A fitted model's guesses for materials that may not exist.

ML-r²SCAN+rVV10 run on magnesium fluoride (100) covered by antimony(0001) (remark: this method failed a lab check) finished: work of separation = 0.19 J/m²
ML-r2SCAN meta-GGA run on HoScB2O6 (C222), T = 300 K finished: isotopically pure lattice thermal conductivity = 6.6 W/(m K)
an ML model of a dielectric-dependent hybrid with spin–orbit coupling run on β-(Al0.625Ga0.375)2O3/β-Al0.5In0.25Ga1.25O3 heterojunction grown on β-Al1.5In0.25Ga0.25O3(010) (remark: this method failed a lab check) finished: hole barrier from the first layer into the second = -0.20 eV
ML-r2SCAN meta-GGA run on ordered Mg0.8Zn0.2O (I4), neutral Vac_Zn defect, zinc chemical potential at its upper limit finished: defect formation energy = 5.71 eV
ML-r²SCAN+rVV10 run on Mg8Bi7 (P-3m1) finished: energy of formation = -0.18 eV per atom
ML-r²SCAN with HSE06 band edges run on V3Pd/zinc oxide (0001) metal-semiconductor junction (remark: this method failed a lab check) finished: electron barrier = -0.77 eV
ML-r²SCAN+U run on Ni2O(SeO4) (I41/amd) finished: mean electron mass = 0.46 electron masses
ML-r²SCAN with HSE06's shift run on 31.6Al2O3–40.8ZnO–27.6SiO2 glass (mol%) (remark: a learned potential made the glass; this method failed a lab check) finished: predicted Tauc gap = 4.38 eV
ML-r2SCAN meta-GGA run on Hf2OsC (R-3m) finished: resistivity at 300 K = 20.1 μΩ cm
ML-r²SCAN+rVV10 run on zinc-blende SrS(2 1 0) slab finished: surface energy = 0.66 J/m²
an ML model of the study of adsorption in HSE06 (starting from r²SCAN+rVV10's structures) run on AgCd2ScSe2S2(1 2 0) slab (Pca21) finished: adsorption energy of O by HSE06 = 1.49 eV
ML-RPBE run on Tm2MgIn6GaPt2(1 1 1) slab (P4/mbm) finished: adsorption energy of H by RPBE = -0.18 eV